# Values estimated by a neural network for materials that may not exist

- HfTi2S6 (P-3m1): ML-DFT-HSE06 high-frequency relative permittivity 10.4
- Ca$_{10}$Hf$_3$Ti$_6$CN$_{20}$ (#2): ML-DFT-r2SCAN effective mass of electrons 1.05 m₀
- Ti20Al3B6 (R-3m): ML-r2SCAN, quasi-harmonic to first order average linear CTE at room temperature (r2SCAN) 7.3 ppm/°C
- Na4MnCl6F (I-4m2): ML-r2SCAN+U (remark: without LO-TO splitting) top zone-centre optical mode 374 cm-1
- Li2CdSnS4 (I-4), (101) surface, from the bulk band edges: ML-DFT-r2SCAN valence band maximum below the vacuum level 6.39 eV
- Na14Pu7Fe3Bi7O46 (P3m1): ML-r2SCAN+U (remark: without LO-TO splitting) top zone-centre optical mode 750 cm-1
- K$_6$Gd$_2$Ti$_6$Pb$_7$O$_{26}$ (#4): ML-r2SCAN and HSE06 low-frequency dielectric constant 27.8
- a-Ta$_{0.59}$Si$_{0.41}$O$_x$N$_y$ (N/(N+O) = 0.32): an ML model of a learned potential volumetric mass density 5.65 g/cm3
- MgMn(BO$_3$)$_2$ (#148): ML-r2SCAN+U E$_{form}$ -2.53 eV per atom
- CaIr$_2$O$_4$ (111) (#227): ML-DFT-r2SCAN valence band maximum below the vacuum level 2.81 eV
- CaZn$_3$O$_4$ (#8), Li-on-Zn substitution: ML-r2SCAN with HSE06 band edges (remark: further charges may be stable) transition level ε(-1/0) measured from the VBM 0.90 eV
- Re(0001) coating on NiGe(111): ML-r2SCAN+rVV10 (remark: this method failed a lab check) interface separation energy 3.70 J/m²
- K3PrY2Te6O18 (Pnma): ML-r2SCANh E$_{form}$ -2.00 eV per atom
- HfZrMn8O12 (R-3c), at 300 K: ML-DFT-r2SCAN lattice thermal conductivity without isotope scattering 3.8 W/(m K)
- Mg$_2$Pd$_5$Si$_3$ (#36): ML-DFT-r2SCAN E$_{form}$ -0.60 eV per atom
- Pd3Au3Ga2 (P-62m): ML-DFT-r2SCAN E$_{form}$ -0.35 eV per atom
- Y2Te3 (C2/c): ML-r2SCAN+rVV10 effective mass of a hole (m*$_h$) 0.46 m₀
- La$_4$Y$_{13}$Ta$_2$Te$_{11}$As$_4$ (#8): ML-DFT-HSE06 predicted energy band gap 0.00 eV
- EuCuTeO6 (P-31c): ML-DFT-r2SCAN (remark: without LO-TO splitting) top zone-centre optical mode 692 cm-1
- Ba$_4$ZrN$_4$ (#2): ML-DFT-r2SCAN effective mass of a hole (m*$_h$) 1.49 m₀
- CoPt/SiO$_2$ stack: ML-DFT-r2SCAN (remark: a learned potential made the glass; this method failed a lab check) effective workfunction Φ$_{eff}$ 4.80 eV
- Na₂ScGaSe₄ (I-4), V_Na center: ML-r2SCAN with HSE06 band edges (remark: further charges may be stable) transition level ε(-1/0) measured from the VBM 0.66 eV
- ordered Ga$_{0.75}$Al$_{0.25}$P (#121), O-on-P substitution: ML-DFT-HSE06 (remark: further charges may be stable) transition level ε(-1/0) measured from the VBM 1.61 eV
- La3ZnBi5 (P63/mcm), (11-20) surface: ML-r2SCAN+rVV10 γ$_{surf}$ 0.74 J/m²
- film of ZrRh$_3$(100) (Pm$\bar{3}$m) on TaSi$_2$(0001) (P6$_4$22): ML-r2SCAN+rVV10 (remark: this method failed a lab check) work of separation per unit area 5.61 J/m²
- ScAlSe3 (P21/c), (100) surface: ML-r2SCAN+rVV10 valence band maximum below the vacuum level 6.34 eV
- Sr$_2$Li$_6$MgGe$_3$ (#4): ML-DFT-r2SCAN effective mass of electrons 0.42 m₀
- β-Ga$_2$O$_3$/β-Al$_{0.75}$In$_{0.5}$Ga$_{0.75}$O$_3$ grown on β-AlIn$_{0.25}$Ga$_{0.75}$O$_3$(010): an ML model of a dielectric-dependent hybrid + spin-orbit coupling (remark: this method failed a lab check) valence-band offset (β-Ga$_2$O$_3$ minus β-Al$_{0.75}$In$_{0.5}$Ga$_{0.75}$O$_3$) -0.08 eV
- Ta$_3$WNiSi (#156): ML-DFT-r2SCAN bulk modulus 241 GPa
- Sr$_3$ZnRu$_2$O$_9$ (10$\bar{1}$0) (#194): ML-DFT-r2SCAN H$_2$O adsorption energy (r2SCAN) -0.96 eV
- Ra$_4$Ta$_2$O$_9$ (#4): ML-r2SCAN0 high-frequency relative permittivity 3.47
- NaHgF5 (C2/m): ML-DFT-r2SCAN (remark: without LO-TO splitting) top zone-centre optical mode 577 cm-1